Estimates for ideal, clean interfaces

Task: estimate the estimated r2SCAN+rVV10 result for the Cs (100)/HfN (100) interface.
Answer: work of separation per unit area 0.39 J m⁻²

Q: What does estimated r2SCAN+rVV10 give for CoAl (110) in contact with pseudobrookite-structured Ta3N5 (011) (remark: this method failed its lab check)?
A: The interface separation energy is 1.64 J m⁻².